Properties predicted by machine learning for real and hypothetical materials:

We ran ML-r2SCAN+rVV10 with HSE06 band edges on Os (0001)/MgF$_2$ (100) and found that its electron barrier is 3.2 eV.